Values estimated by a neural network for possibly hypothetical materials

SrGeAs<sub>2</sub> (space group I-42d) by ML-DFT (r2SCAN) → maximum longitudinal piezoelectric voltage coefficient g<sub>33</sub>* 160 mV m/N
Zn2TeSe (space group Pm) by ML-r2SCAN+rVV10 and r2SCAN → maximum longitudinal piezoelectric voltage coefficient g<sub>33</sub>* 8 mV m/N
La<sub>2</sub>Ag<sub>2</sub>O<sub>2</sub>SeS (space group P4mm) by ML-DFT (r2SCAN) → maximum longitudinal piezoelectric voltage coefficient g<sub>33</sub>* 14 mV m/N
ordered ZnTe<sub>0.5</sub>S<sub>0.5</sub> (space group P3m1) by ML-r2SCAN+rVV10 and r2SCAN → maximum longitudinal piezoelectric voltage coefficient g<sub>33</sub>* 29 mV m/N
La<sub>2</sub>TiMn<sub>8</sub>Cr<sub>8</sub>O<sub>28</sub> (space group Cm) by ML-r2SCAN+U and HSE06 → maximum longitudinal piezoelectric voltage coefficient g<sub>33</sub>* 22 mV m/N
lutetium aluminum nitride (LuAl<sub>3</sub>N<sub>4</sub>) (space group Cm) by ML-DFT (r2SCAN) → maximum longitudinal piezoelectric voltage coefficient g<sub>33</sub>* 96 mV m/N
ordered MgTe<sub>0.5</sub>Se<sub>0.5</sub> (space group R3m) by ML-r2SCAN+rVV10 and r2SCAN → maximum longitudinal piezoelectric voltage coefficient g<sub>33</sub>* 84 mV m/N
Mn<sub>2</sub>CdSiS<sub>4</sub> (space group I-42m) by ML-DFT (r2SCAN) → maximum longitudinal piezoelectric voltage coefficient g<sub>33</sub>* 67 mV m/N
Na<sub>4</sub>Cd<sub>3</sub>V<sub>3</sub>O<sub>12</sub>Cl (space group P-43n) by ML-DFT (r2SCAN) → maximum longitudinal piezoelectric voltage coefficient g<sub>33</sub>* 185 mV m/N
gadolinium tungsten oxide (Gd<sub>2</sub>WO<sub>6</sub>) (space group P31m) by ML-DFT (r2SCAN) → maximum longitudinal piezoelectric voltage coefficient g<sub>33</sub>* 28 mV m/N
Mg<sub>3</sub>Co<sub>3</sub>(AsO<sub>4</sub>)<sub>4</sub> (space group P1) by ML-r2SCAN+U and HSE06 → maximum longitudinal piezoelectric voltage coefficient g<sub>33</sub>* 25 mV m/N
CaNi<sub>3</sub>Sn<sub>19</sub>TeO<sub>30</sub> (space group P312) by ML-DFT (r2SCAN) → maximum longitudinal piezoelectric voltage coefficient g<sub>33</sub>* 49 mV m/N
SrSn3O4 (space group P-62c) by ML-DFT (r2SCAN) → maximum longitudinal piezoelectric voltage coefficient g<sub>33</sub>* 54 mV m/N
Ba<sub>4</sub>As<sub>2</sub>Te (space group I-42d) by ML-DFT (r2SCAN) → maximum longitudinal piezoelectric voltage coefficient g<sub>33</sub>* 31 mV m/N
FeCr<sub>2</sub>SeO<sub>3</sub> (space group Cm) by ML-r2SCAN+U and HSE06 → maximum longitudinal piezoelectric voltage coefficient g<sub>33</sub>* 29 mV m/N
TaMn2CrGa6O15 (space group P312) by ML-r2SCAN+U and HSE06 → maximum longitudinal piezoelectric voltage coefficient g<sub>33</sub>* 12 mV m/N
Zn<sub>2</sub>MoO<sub>4</sub>(GeO<sub>3</sub>) (space group P2<sub>1</sub>) by ML-DFT (r2SCAN) → maximum longitudinal piezoelectric voltage coefficient g<sub>33</sub>* 109 mV m/N
strontium bismuth palladium oxide (SrBi<sub>2</sub>PdO<sub>6</sub>) (space group R3m) by ML-DFT (r2SCAN) → maximum longitudinal piezoelectric voltage coefficient g<sub>33</sub>* 127 mV m/N
GeV<sub>3</sub>O<sub>9</sub> (space group Cc) by ML-r2SCAN+U and HSE06 → maximum longitudinal piezoelectric voltage coefficient g<sub>33</sub>* 24 mV m/N
ordered Sn<sub>0.5</sub>Ge<sub>0.5</sub>Te<sub>2</sub> (space group P-42c) by ML-r2SCAN+rVV10 and r2SCAN → maximum longitudinal piezoelectric voltage coefficient g<sub>33</sub>* 51 mV m/N
BaCaSiO4 (space group P212121) by ML-DFT (r2SCAN) → maximum longitudinal piezoelectric voltage coefficient g<sub>33</sub>* 6 mV m/N
BaSr3Ca3ZnTe8 (space group P-4m2) by ML-r2SCAN+rVV10 and r2SCAN → maximum longitudinal piezoelectric voltage coefficient g<sub>33</sub>* 41 mV m/N
K<sub>6</sub>CaGa<sub>2</sub>H<sub>2</sub>O<sub>8</sub> (space group Cc) by ML-DFT (r2SCAN) → maximum longitudinal piezoelectric voltage coefficient g<sub>33</sub>* 46 mV m/N
Sr<sub>2</sub>Ag<sub>2</sub>TeOF<sub>2</sub> (space group P4mm) by ML-DFT (r2SCAN) → maximum longitudinal piezoelectric voltage coefficient g<sub>33</sub>* 11 mV m/N